Y2BW9C6 in I4/mmm by ML-r2SCAN => ω_p 3.32 eV
ordered CaSe0.25S0.75 in P2/c by ML-r2SCAN => conduction-band effective mass 0.43 m_0
Cs3Lu3Hg3Ge2S11 in Cmcm by ML-r2SCAN+rVV10 => rigidity modulus 18.5 GPa
Hf(10-10)–1L WSSe (Se side down) interface by ML-r2SCAN+rVV10 with HSE06 band edges (remark: this method failed a lab check) => Schottky barrier Φ_n 0.78 eV
AsSbS3 in P21/c by ML-r2SCAN+rVV10 => rigidity modulus 11.5 GPa
Ti0.45Ga0.33Si0.22O1.83 glass by ML-r2SCAN+rVV10 (remark: a learned potential made the glass) => elastic modulus 95 GPa
Li3Y2ScS6 in P-3, V_Sc defect by ML-r2SCAN with HSE06 band edges (remark: further charges may be stable) => acceptor level (0/-) above E_v 0.91 eV
Co(0001) on Ti2N(110) (anti-rutile structure) by ML-r2SCAN+rVV10 (remark: this method failed a lab check) => reversible work per unit area to separate the interface into two free surfaces 3.60 J/m^2
Y2TmTh2Zn3 in Imm2 by ML-r2SCAN => K_0 62 GPa
cubic CoSi2(111) on β-Li3Sb(100) by ML-r2SCAN+rVV10 with HSE06 band edges (remark: this method failed a lab check) => Schottky barrier Φ_n 0.83 eV
InTa on amorphous Al2O3 with 4.5 O/nm² between them by ML-r2SCAN (remark: a learned potential made the glass; this method failed a lab check) => effective metal work function 4.55 eV
SrZr0.25Hf0.75O3/CaZr0.5Sn0.5O3 on CaZr0.5Ge0.5O3(001) by an ML model of a dielectric-dependent hybrid + SOC (remark: this method failed a lab check) => VBO (first layer − the second layer) 0.26 eV
Ge11SiO24 in Pmm2 by ML-r2SCAN+U => predicted VBM–CBM gap 2.65 eV
RaCl2F8 in I-4 by ML-r2SCAN => predicted VBM–CBM gap 4.02 eV
HfScV5Cu4Ru5 in Cmm2 by ML-r2SCAN => ω_p 2.62 eV
Y3Ga5S12 in Ia-3d by ML-r2SCAN+rVV10 => predicted VBM–CBM gap 2.05 eV